At the ML-r2SCAN level, cubic FrClO₄ (F-43m) (remark: without LO-TO splitting) shows a top zone-centre optical mode of 1101 1/cm.
According to ML-r2SCAN+U+rVV10, K2CoCl4 (Pnma) (remark: without LO-TO splitting) has a top zone-centre optical mode of 328 1/cm.
At the ML-r2SCANh level, triclinic Mg₃CdZn₄Si₆As₁₂Se₂ (P1) (remark: without LO-TO splitting) shows a top zone-centre optical mode of 413 1/cm.
At the ML-r2SCAN level, MgAl4SiP6 (P21) (remark: without LO-TO splitting) shows a top zone-centre optical mode of 483 1/cm.
At the ML-r2SCAN level, monoclinic BiMg₂F₆ (C2/m) (remark: without LO-TO splitting) shows a top zone-centre optical mode of 471 1/cm.
At the ML-r2SCAN level, ZrGaGe (Pmma) (remark: without LO-TO splitting) shows a top zone-centre optical mode of 248 1/cm.
At the ML-r2SCAN level, orthorhombic ScBiIn₂O₆ (Imm2) (remark: without LO-TO splitting) shows a top zone-centre optical mode of 631 1/cm.
At the ML-r2SCAN+U level, monoclinic KV(SO₄)₂·H₂O (P2₁/m) (remark: without LO-TO splitting) shows a top zone-centre optical mode of 3553 1/cm.
According to ML-r2SCAN, triclinic RbMnAs₂O₇ (P-1) (remark: without LO-TO splitting) has a top zone-centre optical mode of 941 1/cm.
At the ML-r2SCANh level, orthorhombic C₃H₈ON₂ (Fdd2) (remark: without LO-TO splitting) shows a top zone-centre optical mode of 3315 1/cm.
At the ML-HSE06 level, mullite-type Bi₂Fe₄O₉ (remark: without LO-TO splitting) shows a top zone-centre optical mode of 821 1/cm.
According to ML-r2SCAN, Mg3In2Ga18 (Fd-3m) (remark: without LO-TO splitting) has a top zone-centre optical mode of 236 1/cm.
At the ML-r2SCAN level, monoclinic Bi₂RaRuO₆ (P2₁/c) (remark: without LO-TO splitting) shows a top zone-centre optical mode of 632 1/cm.
At the ML-r2SCAN+D4 level, Gd2Mo3O12 (Pba2) (remark: without LO-TO splitting) shows a top zone-centre optical mode of 990 1/cm.
According to ML-r2SCAN, BiScO4 (I41md) (remark: without LO-TO splitting) has a top zone-centre optical mode of 695 1/cm.
At the ML-r2SCAN+rVV10 level, tetragonal InSb₂P₃S₁₂ (I-4) (remark: without LO-TO splitting) shows a top zone-centre optical mode of 580 1/cm.
At the ML-r2SCAN level, tetragonal SrGeF₆ (P4₂/m) (remark: without LO-TO splitting) shows a top zone-centre optical mode of 649 1/cm.
According to ML-r2SCANh, orthorhombic SrHgS₂ (Pmc2₁) (remark: without LO-TO splitting) has a top zone-centre optical mode of 330 1/cm.
According to ML-PBE0, cubic BeBr₂ (P2₁3) (remark: without LO-TO splitting) has a top zone-centre optical mode of 606 1/cm.
According to ML-r2SCAN+rVV10, Y2S3 (C2/m) (remark: without LO-TO splitting) has a top zone-centre optical mode of 327 1/cm.
According to ML-r2SCAN+rVV10, rhombohedral Hf₃Sn₃Ge₂S₈ (R-3m) (remark: without LO-TO splitting) has a top zone-centre optical mode of 348 1/cm.
At the ML-r2SCAN level, trigonal SrCaMg₂Ge₂ (P-31m) (remark: without LO-TO splitting) shows a top zone-centre optical mode of 279 1/cm.
According to ML-r2SCAN, tetragonal BaGa₂Se₄ (I422) (remark: without LO-TO splitting) has a top zone-centre optical mode of 283 1/cm.
At the ML-r2SCAN+rVV10 level, monoclinic CrO₃ (C2/m) (remark: without LO-TO splitting) shows a top zone-centre optical mode of 1124 1/cm.
At the ML-r2SCAN level, C21H15FO2S (P21) (remark: without LO-TO splitting) shows a top zone-centre optical mode of 3106 1/cm.
According to ML-r2SCAN+U+rVV10, hexagonal LaNb₃O₉ (P6₃/m) (remark: without LO-TO splitting) has a top zone-centre optical mode of 943 1/cm.
According to ML-r2SCAN+rVV10, monoclinic GaI₃ (P2₁/c) (remark: without LO-TO splitting) has a top zone-centre optical mode of 250 1/cm.
At the ML-r2SCAN level, orthorhombic Na₃BeFeSi₂O₈ (P2₁2₁2) (remark: without LO-TO splitting) shows a top zone-centre optical mode of 1068 1/cm.
At the ML-r2SCAN level, tetragonal UZnCu₄S₈ (P4/mmm) (remark: without LO-TO splitting) shows a top zone-centre optical mode of 402 1/cm.
According to ML-r2SCAN, triclinic BaY₂(SeO₃)₄ (P-1) (remark: without LO-TO splitting) has a top zone-centre optical mode of 874 1/cm.
According to ML-r2SCAN+U, orthorhombic BaLaSiO₃N (P2₁2₁2₁) (remark: without LO-TO splitting) has a top zone-centre optical mode of 950 1/cm.
According to ML-r2SCAN+rVV10, triclinic Rb₂AlOHF₅ (P-1) (remark: without LO-TO splitting) has a top zone-centre optical mode of 3343 1/cm.